Estimates, from a fitted model

compound | ML-estimated band-gap energy [eV]
Li2Eu3Ge2Se8, 1.98
Ca0.85Ba0.15LaFeO4, 2.48
NaNdSe3, 1.64
Mn0.0144Ni0.2745Fe2.708O4, 1.91
Ge0.41Te0.2Pb0.59S0.8, 0.90
As1.8P0.2O5, 4.09
K2MgSiGe3Se10, 2.31
Ag3TeH, 0.96
RbSn2Cl5, 3.95
Na4SiTe4, 2.24
S3Br2O, 2.55
LiBr0.29I0.71, 5.99
Na0.04Ti0.96O2, 3.25
Dy2SiB2O8, 7.05
Co2ClBrO2, 2.35
SrBr0.09Cl0.91F, 7.73
Y2Ge1.9Si0.1O7, 5.51
AgAl0.98Ga0.02Te2, 2.19
Cs0.15K1.85Hg3Ge2S8, 2.70
SnO0.01S0.99, 1.11
CsSbMoO6 [Fd-3m], 2.98
Y0.8Sc0.2Zn3N3, 1.90
ScIn2ClO4, 3.78
InHg7Se6Cl5, 2.18